Task: estimate the ML-DFT-r2SCAN result for the BaIrIn2(010) surface (No. 63).
Answer: E_vac − E_F 2.05 eV